ML-r²SCAN predicts that Si-La-O-N glass (cation ratio Si:La = 73:27, N/(N+O) = 0.17) (remark: a learned potential made the glass) has a per-atom formation energy of -2.79 eV per atom.

ML-r²SCAN predicts that Sn₂Ca₃O₅S₂ (space group I4/mmm, tetragonal) has a high-frequency dielectric constant ε∞ (r2SCAN) of 4.54.

ML-RPBE predicts that the (202̄1) Co₃V₂ surface (space group P6̄2m, hexagonal) has an OH adsorption energy (RPBE) of -1.40 eV.

ML-r²SCAN predicts that BiPd₈Ba₃ (space group R3m, rhombohedral) has a formation energy of -0.49 eV per atom.

an ML model of a dielectric-dependent hybrid+SOC predicts that LaGaO3/La0.5Y0.5ScO3 on La0.5Y0.5ScO3(001) (remark: this method failed a lab check) has a valence band offset (LaGaO₃ relative to La₀.₅Y₀.₅ScO₃) of 0.03 eV.

ML-HSEsol gives ordered Mg₀.₂₅Cd₀.₇₅S (space group P4̄3m, cubic) a formation energy of -0.97 eV per atom.

ML-r2SCAN+rVV10 gives amorphous Bi34Sn34Pb32 oxide (remark: a learned potential made the glass) a density of 7.63 g/cc.

an ML model of a dielectric-dependent hybrid+SOC predicts that the interface of β-In₀.₂₅Ga₁.₇₅O₃ with β-Al₁.₂₅Ga₀.₇₅O₃, pseudomorphic on β-Al₀.₅Ga₁.₅O₃(001) (remark: this method failed a lab check) has a conduction band offset (β-Al₁.₂₅Ga₀.₇₅O₃ relative to β-In₀.₂₅Ga₁.₇₅O₃) of 1.33 eV.

ML-r²SCAN predicts that ZnCu₃V (space group P2₁/m, monoclinic) has a compression modulus of 143 GPa.

ML-r²SCAN gives the (010) surface of DyScS2 (space group Pbam) a work function Φ of 3.09 eV.

ML-r2SCAN+rVV10, without spin-orbit coupling, over all directions gives Mg₂BaP₂ (space group P3̄m1, trigonal) an effective mass of electrons of 0.41 m0.

ML-r²SCAN gives the (211) NbPd₆O₈ surface (space group I422, tetragonal) a work function Φ of 5.26 eV.